Estimates for ideal, clean interfaces

Task: estimate the ML-predicted r²SCAN+rVV10 result for Mg2NF (101) [I4_1/amd] with a Cr2AlC (0001) [P6_3/mmc] overlayer (remark: this method failed a lab check: work of separation).
Answer: separation work 1.25 J/m2